formula & symmetry & method & largest ωLO among the polar modes [cm⁻¹] \\
\hline
MgBa8Sb6 & R-3 & ML-r2SCAN and r2SCAN+rVV10 & 194 \\
Ba3Ga2N4 & Pnna & ML-r2SCAN & 622 \\
Th2O5 & Pbcn & ML-r2SCAN & 777 \\
C12H16AgBF4N4O2 & P-4 & ML-r2SCAN+rVV10 and r2SCAN & 3329 \\
CoSc4B2O10 & P21/c & ML-r2SCAN+U and PBEsol+U & 1142 \\
Rb2NaAgS2 & Imm2 & ML-r2SCAN & 299 \\
CaMnSi2O6 & Cccm & ML-r2SCAN+U and HSE06 & 1131 \\
diantimony pentasulfide & C2/c & ML-r2SCAN and r2SCAN+rVV10 & 463 \\
RaNb2O3(PO4)2 & R-3c & ML-r2SCAN & 1171 \\
YWO3(NO3) & Cmce & ML-r2SCAN+rVV10 and r2SCAN & 1529 \\
Ba(AsF6)F & P-1 & ML-r2SCAN and r2SCAN+rVV10 & 759 \\
Ba9NiAs7P9O43 & Cc & ML-r2SCAN+U and HSE06 & 1198 \\
KCrTe2 & R-3m & ML-r2SCAN+rVV10 and r2SCAN & 235 \\
Fe2Ag5MoF15 & C2/m & ML-PBEsol+U & 611 \\
Na2PdS8O26 & P21/c & ML-r2SCAN & 1422 \\
Ni2Al6O11 & Pnnm & ML-r2SCAN & 902 \\
HfW2O5 & Cmcm & ML-r2SCAN+U and HSE06 & 760 \\
NaMg6InS8 & Fm-3m & ML-r2SCAN & 370 \\
InGaP2S8 & P222 & ML-r2SCAN and r2SCAN+rVV10 & 588 \\
Rb3Cd2Br7 & I4/mmm & ML-r2SCAN and r2SCAN+rVV10 & 198 \\
Ag2ZrSnSe4 & I-42m & ML-r2SCAN+rVV10 and r2SCAN & 260 \\
Ca2MnIn2CoF16 & P4/nbm & ML-r2SCAN and HSE06 & 656 \\
Ag2H2CN2O & P212121 & ML-r2SCAN and r2SCAN+rVV10 & 3424 \\
lithium scandium oxide & I41/amd & ML-r2SCAN+U and HSE06 & 754 \\